{"compound": "indium metal", "space_group": "P6/mmm, no. 191", "system": "dilute Cu solute", "method": "ML-r2SCAN", "heat of solution from its element [eV]": 0.69}
{"compound": "Al2Eu2CaC4N4", "space_group": "P2_1/m, no. 11", "system": "at 300 K", "method": "ML-r2SCAN", "isotopically pure lattice thermal conductivity [W/(m K)]": 4.2}
{"compound": "melt-quenched amorphous SiO2–Al2O3–SrO (75.8 mol% SiO2, 9.9 mol% Al2O3, 14.3 mol% SrO)", "method": "an ML model of a learned potential", "density [g/cm³]": 2.59}
{"compound": "film of Ce(001) on CaWO4(112)", "method": "ML-r2SCAN+rVV10 with HSE06 band edges", "electron barrier [eV]": 0.80}
{"compound": "Ba4SeS3", "space_group": "Cm", "system": "(71-2) surface", "method": "ML-r2SCAN+rVV10", "surface energy [J/m²]": 0.52}
{"compound": "MoNbLiB6", "space_group": "P-6m2, no. 187", "method": "ML-r2SCAN", "plasma frequency [eV]": 3.38}
{"compound": "monolayer MoS2 on W(100)", "method": "ML-r2SCAN+rVV10 with HSE06 band edges", "remark": "this method failed a lab check", "electron barrier [eV]": 0.82}
{"compound": "(111)-oriented ordered Cs0.5Rb0.5Li2Sb surface", "space_group": "Pmm2, no. 25", "system": "from the bulk band edges", "method": "ML-r2SCAN", "ionization potential [eV]": 2.80}
{"compound": "cubic RuAl(100) on top of trigonal BaMg2P2(0001)", "method": "ML-r2SCAN+rVV10 with HSE06 band edges", "remark": "this method failed a lab check", "electron barrier [eV]": 0.23}
{"compound": "(11-20)-oriented Pt3AlZr5 surface", "space_group": "P6_3/mcm, no. 193", "method": "ML-r2SCAN", "surface energy [J/m²]": 1.83}
{"compound": "(0001)-oriented Pt3Bi10Zn3Se2 surface", "space_group": "P31m, no. 157", "method": "ML-RPBE", "adsorption energy of O by RPBE [eV]": 1.08}
{"compound": "vanadium metal", "space_group": "P6_3/mmc, no. 194", "system": "dilute Zn solute", "method": "ML-r2SCAN", "heat of solution from its element [eV]": -0.06}